* Cs2AgZn(SCN)5 in Pmn21: ML-DFT (r2SCAN) K0 11.9 GPa
* rhombohedral Al2FeN in R-3m: ML-DFT (r2SCAN) K0 147 GPa
* NaVSe2 in Fd-3m: ML-r2SCAN+rVV10 K0 58 GPa
* orthorhombic NdNiMo4 in Cmcm: ML-DFT (r2SCAN) K0 167 GPa
* Ac4SbSe3 in C2/m: ML-DFT (r2SCAN) K0 62 GPa
* hexagonal K2Mg6Pb3 in P-62m: ML-DFT (r2SCAN) K0 24.2 GPa
* orthorhombic CaTa3O8 in Cmmm: ML-DFT (r2SCAN) K0 217 GPa
* monoclinic Ba7Sc4In22Au10 in Pm: ML-DFT (r2SCAN) K0 55 GPa
* SnMgO2 in Pm: ML-r2SCAN+rVV10 K0 53 GPa
* orthorhombic Ba8P4PdAu3 in Pca21: ML-r2SCAN+rVV10 K0 38.5 GPa
* Sc2Ti7SnGe7O32 in R-3: ML-r2SCAN+rVV10 K0 171 GPa
* triclinic Se4AlBi2 in P1: ML-DFT (r2SCAN) K0 19.9 GPa